ML estimates for known or invented materials

The (010) surface of HfMg2 in Cmcm was studied in ML-r2SCAN, where its γ$_{surf}$ equals 1.0 J/m^2.

Within ML-r2SCAN, Ta6VMoC8 in Pm is found to have a heat of formation of -0.6 eV per atom.

Within ML-r2SCAN, K$_2$ZnTiSe$_4$ in I$\bar{4}$2m, no. 121 is found to have a heat of formation of -1.3 eV per atom.

NiAuGa in Cmcm, no. 63 was studied in ML-r2SCAN, where its estimated band gap E$_g$ equals 0.0 eV.

the junction between LaAl$_x$Lu$_{1-x}$O$_3$ (x = 0.75) and Ba$_{0.5}$Pb$_{0.5}$Zr$_{0.5}$Sn$_{0.5}$O$_3$ (substrate: SrTiO$_3$(001)) was studied in an ML model of a dielectric-dependent hybrid + SOC (remark: this method failed a lab check), where its hole barrier from LaAl$_{0.75}$Lu$_{0.25}$O$_3$ into Ba$_{0.5}$Pb$_{0.5}$Zr$_{0.5}$Sn$_{0.5}$O$_3$ equals -0.1 eV.

ErGa$_3$O$_6$ in P$\bar{1}$, no. 2 was studied in ML-HSE06 (remark: 4f levels left out), where its estimated band gap E$_g$ equals 4.6 eV.

Within ML-r2SCAN, LaPt$_5$/ZnS(110) is found to have an energy per unit interface area of 0.6 J/m^2.

Within ML-r2SCAN+rVV10 with HSE06 band edges, Au(111) deposited on GeO$_2$(110) (rutile type) is found to have an n-type SBH of 0.4 eV.

Within ML-r2SCAN+rVV10, amorphous In51Hf21Zr19W9 oxide (remark: a learned potential made the glass) is found to have a Young's modulus of 111 GPa.

A neutral Vac$_{O}$ center in Rb$_2$Si$_4$O$_9$ in P$\bar{1}$, no. 2 (O-rich) was studied in ML-r2SCAN, where its ΔE$_f$ equals 5.5 eV.

PbOB in P$\bar{6}$m2, no. 187 was studied in ML-r2SCAN, from the Fermi surface, where its average plasma frequency equals 5.8 eV.

Within ML-r2SCAN with hybrid band edges, amorphous Lu0.5Sr0.5Se0.91N0.23 on 4H-SiC (remark: a learned potential made the glass; this method failed a lab check) is found to have a ΔE$_c$ (Lu$_{0.5}$Sr$_{0.5}$Se$_{0.91}$N$_{0.23}$ relative to 4H-SiC) of 0.0 eV.

a-Hf$_{0.43}$Mg$_{0.32}$Al$_{0.25}$O$_{0.27}$N$_{0.856}$ was studied in ML-r2SCAN+rVV10 (remark: a learned potential made the glass), where its dens. equals 6.6 g cm⁻³.

A neutral Au vacancy in Ba2Au7Sb in P-4m2 (Au-rich) was studied in ML-r2SCAN, where its ΔE$_f$ equals 0.2 eV.

Within ML-r2SCAN+rVV10, a-Ge$_{26}$As$_7$Te$_{67}$ (remark: a learned potential made the glass) is found to have a formation energy of 0.1 eV per atom.

A neutral Ge vacancy in LiCa3Mn4HGe8O23 in P1 (Ge-rich) was studied in ML-r2SCAN+U, where its ΔE$_f$ equals 1.8 eV.